Values estimated by a neural network (not calculations).

Calculations on Rh₂B₃ (space group P6₃/mmc, #194) with ML-r2SCAN meta-GGA yield a highest phonon frequency of 776 cm-1.